# Properties predicted by machine learning for possibly hypothetical materials

1. Sr2PtH4 (space group Pmmn): ML-r²SCAN hole mass 1.02 m_e
2. Si2S5 (space group I4_1/acd, #142): ML-r²SCAN hole mass 3.3 m_e
3. Ba11As4Se5 (space group P1): ML-r²SCAN hole mass 2.29 m_e
4. Ni2MoO4 (space group P4_122, #91): ML-r2SCAN+U hole mass 7.1 m_e
5. Y3ScIn3GeI16 (space group P3, #143): ML-r2SCAN+rVV10 hole mass 3.16 m_e
6. Cs2Ge2Te5 (space group C2/c, #15): ML-r2SCAN+rVV10 hole mass 1.66 m_e
7. MoHf(SO4)2 (space group P-3, #147): ML-r2SCAN+U hole mass 8.8 m_e
8. C2H8OPI (space group P3, #143): ML-r2SCAN+rVV10 hole mass 5.5 m_e
9. Ra4PNSe (space group Cmcm): ML-r²SCAN hole mass 0.66 m_e
10. benavidesite (Pb4MnSb6S14): ML-HSE06 with spin-orbit coupling where it matters, averaged at 300 K, over all directions mean hole mass in HSE06 2.82 mₑ
11. Ca6GeO8 (space group Fm-3m, #225): ML-r²SCAN hole mass 2.30 m_e
12. Eu2(Mn2O4)(HAsO3)2·4H2O (space group P-1, #2): ML-r²SCAN hole mass 10.2 m_e
13. Y2ScP3Se12 (space group Ama2, #40): ML-r2SCAN+rVV10 hole mass 1.90 m_e
14. K8SiGe3Te12 (space group C2/m, #12): ML-r2SCAN+rVV10 hole mass 1.64 m_e
15. C6H6Ni2O4 (space group Pc, #7): ML-r2SCAN+rVV10 hole mass 7.7 m_e
16. InGeSiP (space group Pmn2_1, #31): ML-r2SCAN+rVV10 hole mass 0.315 m_e